None of the values below was calculated or measured; each is a machine-learned estimate of what the named method would yield. Some random noise has been added.

ML-DFT-r2SCAN puts the relaxed adhesion energy (work per area to split the interface, minimized over which surface keeps the impurity) for Ta (110) bonded to Ni2Si (100) with 1 ML of boron in between (remark: not checked against measurements) at 3.71 J/m2.
Property: relaxed work of separation; system: the Cr (110)/TiB (210) junction incorporating 3.8e14 sulfur atoms per square centimetre (remark: this method has passed no lab check, and failed one on pairs that react); ML-r2SCAN+rVV10 value: 3.0 J/m2.
Modelling RuSi (110) coated with Pb (001), with boron at an areal density of 11.1 nm^-2 at the boundary (remark: not checked against measurements) with ML-DFT-r2SCAN, one finds that the relaxed separation energy per unit area is 1.0 J/m2.
The table lists the ML-DFT-r2SCAN relaxed film-substrate work of separation for the Cr (110)/CaF2 (111) boundary decorated with carbon at a coverage of 0.50 ML (remark: not checked against measurements) as about 0.18 J/m2.
With ML-DFT-r2SCAN, the work of separation (relaxed, with the impurity staying on whichever surface gives the lower energy) for the interface between Sn (100) and TiSi (001) containing manganese at a coverage of 0.88 ML (remark: not checked against measurements) is 3.0 J/m2.
For reference, the ML-r2SCAN+rVV10 relaxed work of adhesion for CuAu (101) bonded to Nb2C (01-11) with a sheet density of 3.8e14 boron atoms per cm² in between (remark: this method has passed no lab check, and failed one on pairs that react) is about 3.8 J/m2.
Note that the ML-DFT-r2SCAN relaxed work of separation for a film of Pb (111) on MoSi2 (001) with hydrogen at an areal density of 6.8 nm^-2 at the interface (remark: not checked against measurements) is 0.3 J/m2.
The predicted relaxed work of separation for Ir (111) bonded to ZnGa2O4 (001) with silicon at a dose of 1.1e15 cm^-2 in between (remark: this method failed a lab check: a work of adhesion's change between two substrates), using ML-r2SCAN+rVV10, is 1.2 J/m2.
The entry for Bi (0001) on Al-terminated V2AlC (0001) with carbon at an areal density of 12.2 nm^-2 trapped beneath the film (remark: this method has passed no lab check, and failed one on pairs that react) records the ML-r2SCAN+rVV10 relaxed separation energy per unit area as about 0.42 J/m2.
ML-DFT-r2SCAN puts the relaxed work of separation (cost per unit area of detaching the film, with the impurity on the more favourable face) for Ir (001)/IrO2 (110) with 3.8e14 atoms/cm² of sulfur between film and substrate (remark: not checked against measurements) at about 0.9 J/m2.
For the Cr (110)/Pd2Si (11-21) interface after the addition of boron at a coverage of 0.56 ML (remark: this method has passed no lab check, and failed one on pairs that react), ML-r2SCAN+rVV10 gives the interfacial work of separation (both surfaces relaxed, impurity retained by the one that binds it more strongly) as 2.88 J/m2.
The ML-DFT-r2SCAN result for the relaxed work of separation of an interface holding 0.81 ML of sulfur between Cu (111) and Cu2O (111) (remark: not checked against measurements) is 0.6 J/m2.
With exchange and correlation described by ML-r2SCAN+rVV10, the relaxed work of separation (impurity left on the energetically preferred surface) for Ag (111) on rock salt-structured TaN (001) with oxygen at 2/3 monolayer coverage between them (remark: this method has passed no lab check, and failed one on pairs that react) is 1.3 J/m2.
For Li (110) bonded to α-silicon nitride-structured Si3N4 (0001) with an amount of chlorine equivalent to 0.82 ML in between (remark: not checked against measurements), ML-DFT-r2SCAN gives the relaxed work of adhesion as about 1.5 J/m2.
Next is Ag (111) on MoO2 (010) with a sheet density of 1.4e15 sulfur atoms per cm² between them (remark: this method has passed no lab check, and failed one on pairs that react), where ML-r2SCAN+rVV10 puts the work of separation (relaxed separated slabs minus the joined interface, per unit area, with the impurity on its preferred side) at 0.7 J/m2.
